Learned estimates of DFT results for materials that may not exist (not simulated directly).

Ti3HfSb2 (Pmc21), (102) slab by ML-r2SCAN meta-GGA => adsorption energy of H2O calculated with the r²SCAN functional -1.3 eV
Ag9Ga5Ca6Sr6 (P4/nbm), (201) slab by ML-RPBE => RPBE adsorption energy of CH3 0.4 eV
Mg4RbAs3 (P4/mmm), (113) slab by an ML model of the study of adsorption in HSE06 (starting from r²SCAN+rVV10's structures) => DFT-HSE06 adsorption energy of atomic sulfur -0.4 eV
vanadium aluminum carbide (V2AlC) (P63/mmc), (0001) slab by an ML model of the study of adsorption in HSE06 (starting from r²SCAN's structures) => DFT-HSE06 adsorption energy of atomic hydrogen -1.3 eV
Co4Cr5 (I4/mmm), (105) surface by an ML model of the study of adsorption in HSE06+D4 (starting from r²SCAN's structures) => HSE06-D4 adsorption energy of OH -1.5 eV
Sn2Ru2Tm (I4/mmm), (102) slab by an ML model of the study of adsorption in HSE06 (starting from r²SCAN+rVV10's structures) => HSE06 adsorption energy of COOH -2.1 eV
NdIn2Bi (P4/mmm), (111) surface by ML-RPBE => RPBE adsorption energy of N 0.7 eV
LiPrSb2 (P4/nmm), (100) slab by an ML model of the study of adsorption in HSE06 (starting from r²SCAN's structures) => DFT-HSE06 adsorption energy of atomic hydrogen -0.2 eV
CaCdSe2 (P63/mmc), (10-10) surface by ML-RPBE => RPBE adsorption energy of C 4.8 eV
RhRuLaB2 (F222), (100) slab by an ML model of the study of adsorption in HSE06+D4 (starting from r²SCAN's structures) => adsorption energy of fluorine from HSE06 with the D4 dispersion correction -2.4 eV
ZrY2O5 (Pnma), (100) slab by an ML model of the study of adsorption in HSE06 (starting from r²SCAN's structures) => DFT-HSE06 adsorption energy of atomic fluorine 0.9 eV
lanthanum monosulfide (LaS) (Fm-3m), (100) slab by ML-r2SCAN meta-GGA => E_ads(S) from r2SCAN -1.5 eV